Machine-learning estimates, not calculations

hexagonal gallium(III) nitride, C–H complex (C_i–H_i); surrogate HSE (remark: shallow levels aren't counted); E(0/1-) - E_VBM 3.17 eV
beta-gallium(III) oxide, defect pair of an Al substitutional on Ga and a vanadium interstitial defect; ML-predicted HSE (remark: shallow levels aren't counted); E(1+/0) - E_VBM 3.95 eV
cubic scandia, C–Te complex (C_Sc–Te_O); ML-estimated HSE (remark: shallow levels aren't counted); E(1+/1-) - E_VBM 4.2 eV
ZnTe (F-43m), C on Zn's site next to Si on Zn's site; ML-HSE (remark: shallow levels aren't counted); E(0/2-) - E_VBM 1.85 eV
diamond cubic silicon, defect pair of an As substitutional and a vanadium interstitial defect; ML-estimated HSE (remark: shallow levels aren't counted); E(2+/1+) - E_VBM 0.54 eV
cubic diamond (carbon), Be–In complex (Be_C–In_C); surrogate HSE (remark: shallow levels aren't counted); E(0/1-) - E_VBM 2.3 eV
corundum (aluminum oxide), N–Sr complex (N_O–Sr_Al); ML-estimated HSE (remark: shallow levels aren't counted); E(2+/0) - E_VBM 1.9 eV
zinc-blende gallium(III) phosphide, Be–K complex (Be_Ga–K_Ga); ML-HSE (remark: shallow levels aren't counted); E(2-/3-) - E_VBM 1.39 eV
HfZrO4 (Pc), Ag on Hf's site next to Ti on Zr's site, an ordered alloy; surrogate HSE (remark: shallow levels aren't counted); E(1-/2-) - E_VBM 1.54 eV
4H-silicon carbide (P63mc), B–F complex (B_C–F_C); estimated HSE (remark: shallow levels aren't counted); E(2+/0) - E_VBM 1.41 eV
C-type yttria, Ge–Zn complex (Ge_Y–Zn_Y); ML-predicted HSE (remark: shallow levels aren't counted); E(2-/3-) - E_VBM 5.34 eV
argutite (germania), Sr–Cu complex (Sr_Ge–Cu_i); ML-HSE (remark: shallow levels aren't counted); E(2+/1+) - E_VBM 0.31 eV
α-quartz silicon dioxide, Y–Na complex (Y_Si–Na_i); estimated HSE (remark: shallow levels aren't counted); E(0/2-) - E_VBM 7.38 eV
monoclinic HfO2 (P21/c), Ti on Hf's site next to interstitial Fe; ML-estimated HSE (remark: shallow levels aren't counted); E(1+/0) - E_VBM 3.32 eV
InGaZnO4 (P2/m), Ag on In's site next to Mn on Zn's site, an ordered alloy; ML-predicted HSE (remark: shallow levels aren't counted); E(1+/0) - E_VBM 0.74 eV
zinc-blende gallium antimonide (F-43m), As–Cu complex (As_Ga–Cu_i); ML-HSE (remark: shallow levels aren't counted); E(1+/0) - E_VBM 0.75 eV